C17H16N2S3 (P1, triclinic) | ML-r2SCAN+rVV10 | electron band mass: 5.8 m0
Rb4Hg3F10 (I4/mmm) | ML-DFT-r2SCAN | electron band mass: 0.53 m0
C18H16O4S2 (P-1, triclinic) | ML-r2SCAN+rVV10 | electron band mass: 5.2 m0
Cs3Ca2H4F3 (Immm, orthorhombic) | ML-DFT-r2SCAN | electron band mass: 0.83 m0
Hf2InTe2ClO9 (P1) | ML-r2SCAN+rVV10 | electron band mass: 1.05 m0
BiFe3S6 (P2_1/m, monoclinic) | ML-r2SCAN+rVV10 | electron band mass: 3.2 m0
LiZr2FeO6 (R3, rhombohedral) | ML-r2SCAN+U | electron band mass: 28 m0
BaBiF5 (Pbcm, orthorhombic) | ML-DFT-r2SCAN | electron band mass: 1.12 m0
BAs2H15C17O2F2 (P-1, triclinic) | ML-r2SCAN+rVV10 | electron band mass: 5.3 m0
Li7BiS2 (I4_1/amd, tetragonal) | ML-r2SCAN+rVV10 | electron band mass: 0.35 m0
In3PSeOF8 (P2_12_12_1, orthorhombic) | ML-r2SCAN+rVV10 | electron band mass: 1.75 m0
CaLaPrO4 (C2/m, monoclinic) | ML-DFT-r2SCAN | electron band mass: 0.97 m0
magnesium triflate (MgC2S2O6F6) (R-3, rhombohedral) | ML-r2SCAN+rVV10 | electron band mass: 0.90 m0
Ba6ZrAs4P2 (C2/m, monoclinic) | ML-r2SCAN+rVV10 | electron band mass: 1.11 m0
copper(II) tantalate (CuTa2O6) (P-3m1, trigonal) | ML-DFT-r2SCAN | electron band mass: 5.1 m0
ZnCoBO4 (P2/c, monoclinic) | ML-r2SCAN+rVV10 | electron band mass: 3.1 m0
NbBrCl3 (C2/m, monoclinic) | ML-r2SCAN+rVV10 | electron band mass: 2.9 m0
Ba2Hg(BO3)2 (Pnnm, orthorhombic) | ML-DFT-r2SCAN | electron band mass: 0.71 m0
HgBeO2 (I213) | ML-r2SCAN+rVV10 | electron band mass: 0.53 m0
silver hexachlororhenate (Ag2ReCl6) (R-3, rhombohedral) | ML-r2SCAN+rVV10 | electron band mass: 2.9 m0
NiGa2Cl8 (C2/c) | ML-r2SCAN+U+rVV10 | electron band mass: 33 m0
RbAgNi2F6 (P4/mmm, tetragonal) | ML-r2SCAN+U | electron band mass: 0.58 m0
YCd4O(GaO3)3 (Cm) | ML-DFT-r2SCAN | electron band mass: 0.276 m0
Te2P9H7I2Br9 (P-1, triclinic) | ML-r2SCAN+rVV10 | electron band mass: 2.9 m0
CsRb3Ag4H8 (P2_12_12, orthorhombic) | ML-DFT-r2SCAN | electron band mass: 0.65 m0
ZrHgBr6 (P-31m) | ML-r2SCAN+U+rVV10 | electron band mass: 1.07 m0
ScAl7O12 (R-3) | ML-DFT-r2SCAN | electron band mass: 7.0 m0
CaSrZr2O6 (Cmmm, orthorhombic) | ML-DFT-r2SCAN | electron band mass: 0.69 m0
MgYAuTe2S (Cmcm, orthorhombic) | ML-r2SCAN+rVV10 | electron band mass: 0.52 m0
RbCoMoF6 (Imma, orthorhombic) | ML-r2SCAN+U | electron band mass: 5.3 m0
Ca2PbCdCl8 (P-43m, cubic) | ML-r2SCAN+rVV10 | electron band mass: 1.21 m0
CoSO3·H2O (P21/c) | ML-r2SCAN+U+rVV10 | electron band mass: 31 m0